Surrogate-model predictions

When the 1NN complex of the O_C substitutional defect with a single N atom replacing C in C (Fd-3m) is calculated with ML-estimated HSE06, the Fermi-level-dependent binding energy at mid-gap is 2.95 eV.
We ran ML-HSE06 on Sn on the Si sublattice next to B substituting for C in 4H-SiC and found that its neutral-state association energy is 0.44 eV.
We ran surrogate r2SCAN on B_Y with a neighbouring V_Y carrying total charge -3 in bixbyite Y2O3 and found that its migration barrier is 2.37 eV.
When migration of interstitial iron in ZrO2 (P21/c) (monoclinic, charge +2) is calculated with ML-r2SCAN, the migration enthalpy is 3.29 eV.
When the Si_Al-Sn_Al complex in α-Al2O3 is calculated with ML-estimated HSE06 (remark: shallow levels aren't counted), the 0/-2 transition level relative to the CBM (downward) is 1.22 eV.
When substitutional C on the As site next to the Ag-on-In substitution in In0.5Ga0.5As, with In and Ga in alternate (001) planes (the real alloy is mostly random) is calculated with estimated HSE06 (remark: shallow levels aren't counted), the transition level above valence band (-1/-2) is 0.35 eV.
We ran ML-estimated HSE06 on the C_N-C_i complex in w-AlN and found that its equilibrium binding energy at the valence band's top is 1.4 eV.
We ran ML-HSE06 on Si in place of one O atom beside B at a Si site in alpha-quartz SiO2 (P3221) and found that its binding energy (positive if they attract) (between neutral defects) is 3.78 eV.
We ran ML-predicted HSE06 on the nearest-neighbour configuration of a vacancy on the As sublattice and substitutional Ti on the Ga site in ZB GaAs (remark: shallow levels aren't counted) and found that its location of ε(0/-1) above the valence band edge is 0.83 eV.
When interstitial C in the first coordination shell of a single La atom replacing Sr in tetragonal SrTiO3 is calculated with ML-estimated HSE06, the binding energy of the neutral pair is 0.5 eV.
When C on P's site next to Sr on In's site in ZB InP is calculated with ML-predicted HSE06 (remark: shallow levels aren't counted), the location of ε(+1/0) above the valence band edge is 0.01 eV.
When interstitial Co atoms, q = 0 in CdTe (F-43m) (zinc-blende) is calculated with ML-predicted r2SCAN, the migration energy is 0.38 eV.